Approximate values from a learned model (not simulated directly).

ML-r2SCAN+U gives Ba5Ra2Cr5Cu2O19 [C2/m] a conduction-band effective mass of 16.5 mₑ.

ML-r²SCAN predicts that Cu2MgGeO4 [C2/m] has a conduction-band effective mass of 0.55 mₑ.

ML-r2SCAN+rVV10 gives Ba20I5Br3N10F2 [P2_1/c] a conduction-band effective mass of 0.77 mₑ.

ML-r2SCAN+rVV10 gives Tl2TiBr2Cl4 [C2/m] a conduction-band effective mass of 2.58 mₑ.

ML-r2SCAN+U gives Fr2Ba5Sr2Cr5F30 [P6_3/mmc] a conduction-band effective mass of 23.5 mₑ.

ML-r2SCAN+rVV10 gives C10H12CoNO7P [P-1] a conduction-band effective mass of 6.9 mₑ.

ML-r2SCAN+rVV10 predicts that O12H23N2V [Cmc2_1] has a conduction-band effective mass of 25.1 mₑ.

ML-r2SCAN+U gives BiNi2SnO6 [Cm] a conduction-band effective mass of 1.21 mₑ.

ML-r2SCAN+rVV10 gives Cs3LiTe2 [P-4m2] a conduction-band effective mass of 0.34 mₑ.

ML-r2SCAN+rVV10 gives Fr6ScSb3 [P2_1/m] a conduction-band effective mass of 0.39 mₑ.

ML-r²SCAN gives Mn3V2O8 [P4332] a conduction-band effective mass of 8.7 mₑ.

ML-r²SCAN gives TiAs(NbO4)3 [R3c] a conduction-band effective mass of 2.44 mₑ.

ML-r²SCAN gives SrBeZnAsP [Cmc2_1] a conduction-band effective mass of 0.38 mₑ.

ML-r2SCAN+rVV10 predicts that FrGdCdSe3 [C2/m] has a conduction-band effective mass of 0.80 mₑ.

ML-r2SCAN, without spin-orbit coupling, over all directions predicts that Sr2Ta2GePb3O15 [P-1] has a conduction-band effective mass of 0.49 mₑ.

ML-r2SCAN+U predicts that Pr2CoMnO6 [P21/c] has a conduction-band effective mass of 1.61 mₑ.

ML-r2SCAN+U predicts that MgTi3O7 [R-3] has a conduction-band effective mass of 4.7 mₑ.

ML-r2SCAN+rVV10 predicts that BeCd2OS2 [Cmc2_1] has a conduction-band effective mass of 0.250 mₑ.

ML-r2SCAN+rVV10 predicts that CeSb3S6 [P21/m] has a conduction-band effective mass of 0.66 mₑ.

ML-r2SCAN+rVV10 predicts that Ba2NaMg2Ga5S12 [P2/c] has a conduction-band effective mass of 0.46 mₑ.

ML-r²SCAN predicts that AsSSe2 [P1] has a conduction-band effective mass of 0.87 mₑ.

ML-r²SCAN gives Zn2Cu2SbAs3O14 [C2] a conduction-band effective mass of 9.7 mₑ.

ML-r2SCAN+rVV10 gives C26H38Pd2 [P-1] a conduction-band effective mass of 6.5 mₑ.

ML-r²SCAN gives Sr4Ga2O7 [P2_1/c] a conduction-band effective mass of 0.41 mₑ.